crystal	symmetry	case	theory	result
CeAg2O3	No. 12	-	ML-DFT-HSE06	predicted E$_{gap}$ 2.70 eV
Be$_{2}$CdTeSe$_{2}$	Cmc2$_{1}$	migration of the Be vacancy, ion charge: 2, path: the easiest	ML-HSE06 on a learned potential's paths	migration energy ΔE$_{m}$ 1.19 eV